* SrPd2(100)/SrCN2(01-12): ML-r2SCAN+rVV10 (remark: this method failed a lab check) work of separation per unit area 0.9 J m⁻²
* I4/mmm TiAl3(112) on P42/mnm MgF2(100): ML-r2SCAN+rVV10 (remark: this method failed a lab check) work of separation per unit area 0.6 J m⁻²
* perovskite CaSnO3(001)/Cu3NbSe4(110): ML-r2SCAN+rVV10 (remark: this method failed a lab check) work of separation per unit area 1.0 J m⁻²
* Fm-3m Pd(100) on Fd-3m Ge(110), fit 3: ML-r2SCAN+rVV10 (remark: this method failed a lab check) work of separation per unit area 3.7 J m⁻²
* CaMnO3(010)/BeSe(110): ML-r2SCAN+rVV10 (remark: this method failed a lab check) work of separation per unit area 1.5 J m⁻²
* Ag5SbS4(010)/Fe3O4(100): ML-r2SCAN+rVV10 (remark: this method failed a lab check) work of separation per unit area 1.1 J m⁻²
* Fm-3m PtIn2(111) on Pnma TiSi(110): ML-r2SCAN+rVV10 (remark: this method failed a lab check) work of separation per unit area 1.9 J m⁻²
* P213 CoSi(100) on Pmn21 WTe2(001): ML-r2SCAN+rVV10 (remark: this method failed a lab check) work of separation per unit area 0.9 J m⁻²